fwiw the ML-estimated band gap of BiI0.21Br0.79 is 0.32 electron volts